Calculated results with some random noise added

Within approximate hybrid DFT (HSE06), B incorporated on the Si sublattice complexed with a missing O atom in α-quartz SiO$_2$ is found to have a pair binding energy for neutral pair from neutral constituents (positive if bound) of 2.94 eV.
In incorporated on the Hf sublattice complexed with Ti incorporated on the Hf sublattice in monoclinic HfO$_2$ was studied in approximate hybrid DFT (HSE06), where its pair binding energy for neutral pair from neutral constituents (positive if bound) equals -0.14 eV.
Within approximate hybrid DFT (HSE06), Be incorporated on the Ga sublattice complexed with Ti incorporated on the Ga sublattice in beta-Ga$_2$O$_3$ (C2/m) is found to have a pair binding energy for (Be$_{\mathrm{Ga}}$–Ti$_{\mathrm{Ga}}$)$^{+}$ formed from Be$_{\mathrm{Ga}}^{0}$ + Ti$_{\mathrm{Ga}}^{+}$ (positive if bound) of 0.35 eV.
Within approximate hybrid DFT (HSE06), a missing O atom complexed with an interstitial H atom in rutile GeO$_2$ (remark: the atom fills the vacancy) is found to have a pair binding energy for E$_F$ at midgap (positive if bound) of -0.13 eV.
Within approximate hybrid DFT (HSE06), F incorporated on the O sublattice complexed with a missing La atom in rhombohedral perovskite LaAlO$_3$ is found to have a pair binding energy for (F$_{\mathrm{O}}$–v$_{\mathrm{La}}$)$^{2+}$ formed from F$_{\mathrm{O}}^{+}$ + v$_{\mathrm{La}}^{+}$ (positive if bound) of 0.26 eV.
Si incorporated on the In sublattice complexed with a missing In atom in InP was studied in approximate hybrid DFT (HSE06) (remark: Si_In–v_In can rearrange into a lower defect; v_In can rearrange into a lower defect), where its pair binding energy for (Si$_{\mathrm{In}}$–v$_{\mathrm{In}}$)$^{0}$ formed from Si$_{\mathrm{In}}^{+}$ + v$_{\mathrm{In}}^{-}$ (positive if bound) equals 0.79 eV.
Zr incorporated on the Y sublattice complexed with a missing Y atom in C-type Y$_2$O$_3$ was studied in approximate hybrid DFT (HSE06) (remark: the host may rearrange around Zr_Y–v_Y(+2); the host may rearrange around v_Y(+1)), where its pair binding energy for (Zr$_{\mathrm{Y}}$–v$_{\mathrm{Y}}$)$^{2+}$ formed from Zr$_{\mathrm{Y}}^{+}$ + v$_{\mathrm{Y}}^{+}$ (positive if bound) equals 0.01 eV.
N incorporated on the Se sublattice complexed with N incorporated on the Se sublattice in ZnSe was studied in approximate hybrid DFT (HSE06), where its pair binding energy for (N$_{\mathrm{Se}}$–N$_{\mathrm{Se}}$)$^{3+}$ formed from N$_{\mathrm{Se}}^{-}$ + N$_{\mathrm{Se}}^{-}$ + 5 h⁺ (positive if bound) equals 3.26 eV.
Cl incorporated on the O sublattice complexed with a missing O atom in sapphire (Al$_2$O$_3$) was studied in approximate hybrid DFT (HSE06) (remark: the host may rearrange around Cl_O–v_O(-1); the host may rearrange around Cl_O(-1)), where its pair binding energy for (Cl$_{\mathrm{O}}$–v$_{\mathrm{O}}$)$^{-}$ formed from Cl$_{\mathrm{O}}^{-}$ + v$_{\mathrm{O}}^{0}$ (positive if bound) equals 1.72 eV.
B incorporated on the C sublattice complexed with a Si-on-C antisite in 4H-SiC was studied in approximate hybrid DFT (HSE06), where its pair binding energy for (B$_{\mathrm{C}}$–Si$_{\mathrm{C}}$)$^{0}$ formed from B$_{\mathrm{C}}^{0}$ + Si$_{\mathrm{C}}^{0}$ (positive if bound) equals 0.69 eV.
C on O's site next to Ga on In's site in bixbyite In2O3 (Ia-3) was studied in approximate hybrid DFT (HSE06) (remark: C_O–Ga_In(+6) may not be converged; C_O(+6) may not be converged), where its pair binding energy for (C$_{\mathrm{O}}$–Ga$_{\mathrm{In}}$)$^{6+}$ formed from C$_{\mathrm{O}}^{6+}$ + Ga$_{\mathrm{In}}^{0}$ (positive if bound) equals 1.17 eV.
Ga on Ge's site next to Sb on Ge's site in diamond-cubic Ge (Fd-3m) was studied in approximate hybrid DFT (HSE06), where its pair binding energy for neutral pair from neutral constituents (positive if bound) equals 1.26 eV.
Within approximate hybrid DFT (HSE06), Mg on Ti's site next to Mg on Ti's site in anatase TiO2 (I41/amd) (remark: the host may rearrange around Mg_Ti–Mg_Ti(0)) is found to have a pair binding energy for neutral pair from neutral constituents (positive if bound) of 0.81 eV.